Approximate values from a learned model.

Compound; Symmetry; Case; Method; E_surf [J/m²]
BeAl2Se4; I-4; (102) surface; ML-r²SCAN+rVV10; 0.74
SrSc3As3; C2/m; (203) surface; ML-r2SCAN; 0.79
HAsO₃ (metaarsenic acid); P1, triclinic; (101) surface plane; ML-r2SCAN; 0.37
(001) intermetallic HfAgGa₂ surface; Pnma, orthorhombic; -; ML-r2SCAN; 1.31
Nb₃Sn (niobium stannide); Pm3̄n, cubic; (221) surface plane; ML-PBEsol; 2.21
(121) maricite-type VMgAgO₄ surface; -; -; ML-r2SCAN; 0.81
V3Ir3SiP2; P-62m; (20-21) surface; ML-PBEsol; 2.18
(131̄) FeRbAs₂O₇ surface; P2₁/c, monoclinic; -; ML-r²SCAN+U; 0.60
(101) intermetallic Ta₃NbCo₂ surface; Imma, orthorhombic; -; ML-r2SCAN; 2.80
(112) intermetallic Sr₂La₁₂Ga₂Ni surface; P4mm, tetragonal; -; ML-PBEsol; 0.75
Er3HfN4; Cmmm; (100) surface; ML-r2SCAN; 1.35
(010) Zn₂CdSSe₂ surface; Cc, monoclinic; -; ML-r²SCAN+rVV10; 0.52